Estimates for ideal, clean interfaces

{"compound": "P63/mmc Hf(10-11) on F-43m GaP(110)", "method": "ML-estimated r2SCAN+rVV10", "remark": "this method failed a lab check: work of separation", "interfacial work of separation [J/m2]": 2.88}
{"compound": "film of hexagonal ScB2(11-20) on orthorhombic Sc2S3(001)", "method": "ML-estimated r2SCAN+rVV10", "remark": "this method failed a lab check: work of separation", "interfacial work of separation [J/m2]": 1.79}
{"compound": "Pm-3m PbTiO3(100) on Pmc21 AlInN2(100) [wurtzite (11-20)]", "method": "ML-estimated r2SCAN+rVV10", "interfacial work of separation [J/m2]": 2.81}
{"compound": "P63/mmc Zn(0001) on R-3m NaTmS2(10-14)", "method": "ML-estimated r2SCAN+rVV10", "remark": "this method failed a lab check: work of separation", "interfacial work of separation [J/m2]": 0.77}